Estimated by a model fitted to DFT

A-type La2O3, La-site Be complexed with O-site C (Be_La–C_O) by ML-HSE06 hybrid DFT → E_bind for Be_La (q = -1) + C_O (q = -2) ⇌ (Be_La-C_O) (q = -3) (energy released on pairing) 0.49 eV
m-ZrO2, Zr-site Ca complexed with Zr-site In (Ca_Zr–In_Zr) by ML-estimated HSE06 hybrid DFT → E_bind for Ca_Zr (q = 0) + In_Zr (q = 0) ⇌ (Ca_Zr-In_Zr) (q = 0) (energy released on pairing) 0.82 eV
CuAu-I ordered In0.5Ga0.5As (P-4m2, no. 115), Ga-site Y complexed with Ga-site Zn (Y_Ga–Zn_Ga), an ordered alloy by ML-predicted HSE06 hybrid DFT → E_bind for Y_Ga (q = 0) + Zn_Ga (q = -1) ⇌ (Y_Ga-Zn_Ga) (q = -1) (energy released on pairing) 0 eV
ZnO, Zn-site Fe complexed with Zn-site Na (Fe_Zn–Na_Zn) by estimated HSE06 hybrid DFT → E_bind for neutral defects (energy released on pairing) 2.42 eV
4H-SiC, C-site Ca complexed with C-site Cl (Ca_C–Cl_C) by ML-HSE06 hybrid DFT → E_bind for Ca_C (q = -1) + Cl_C (q = +2) ⇌ (Ca_C-Cl_C) (q = +1) (energy released on pairing) 2.63 eV
ordered Hf0.5Zr0.5O2 (Pc, no. 7), Hf-site La complexed with Zr-site Na (La_Hf–Na_Zr), an ordered alloy by ML-estimated HSE06 hybrid DFT → E_bind for La_Hf (q = +1) + Na_Zr (q = +1) ⇌ (La_Hf-Na_Zr) (q = +2) (energy released on pairing) 0.79 eV
MgO, Mg-site B complexed with a Mg self-interstitial (B_Mg–Mg_i) by estimated HSE06 hybrid DFT → E_bind for neutral defects (energy released on pairing) 3.79 eV
rutile SnO2 (P42/mnm, no. 136), O-site C complexed with a vacant Sn site (C_O–Vac_Sn) by estimated HSE06 hybrid DFT → E_bind for C_O (q = +2) + Vac_Sn (q = -3) ⇌ (C_O-Vac_Sn) (q = -1) (energy released on pairing) 5.92 eV
beta-Ga2O3 (C2/m, no. 12), Ga-site La complexed with Ga-site Zr (La_Ga–Zr_Ga) by ML-estimated HSE06 hybrid DFT → E_bind for La_Ga (q = 0) + Zr_Ga (q = +1) ⇌ (La_Ga-Zr_Ga) (q = +1) (energy released on pairing) 0.1 eV
rutile TiO2 (P42/mnm, no. 136), Ti-site Ge complexed with Ti-site Y (Ge_Ti–Y_Ti) by ML-estimated HSE06 hybrid DFT → E_bind for Ge_Ti (q = 0) + Y_Ti (q = +1) ⇌ (Ge_Ti-Y_Ti) (q = +1) (energy released on pairing) 0.15 eV
alpha-quartz GeO2 (P3121, no. 152), Ge-site Be complexed with O-site Te (Be_Ge–Te_O) by ML-predicted HSE06 hybrid DFT → E_bind for EF = Ev + Eg/2 (energy released on pairing) 3.33 eV
zircon (ZrSiO4), O-site C complexed with Zr-site Re (C_O–Re_Zr) by surrogate HSE06 hybrid DFT → E_bind for C_O (q = +4) + Re_Zr (q = +2) ⇌ (C_O-Re_Zr) (q = +6) (energy released on pairing) -1.57 eV
monoclinic HfO2 (P21/c), La on Hf's site next to interstitial F by surrogate HSE06 hybrid DFT → E_bind for Fermi level at the host's own trapped hole's level (energy released on pairing) 1.34 eV
AlN, Al-site Fe complexed with Al-site K (Fe_Al–K_Al) by ML-predicted HSE06 hybrid DFT → E_bind for Fe_Al (q = 0) + K_Al (q = 0) ⇌ (Fe_Al-K_Al) (q = 0) (energy released on pairing) 0.56 eV
alpha-Al2O3, O-site N complexed with Al-site Sn (N_O–Sn_Al) by ML-HSE06 hybrid DFT → E_bind for N_O (q = 0) + Sn_Al (q = +1) ⇌ (N_O-Sn_Al) (q = +1) (energy released on pairing) 0.31 eV
GaAs, As-site F complexed with Ga-site Si (F_As–Si_Ga) by surrogate HSE06 hybrid DFT → E_bind for F_As (q = +2) + Si_Ga (q = +1) ⇌ (F_As-Si_Ga) (q = +3) (energy released on pairing) -0.27 eV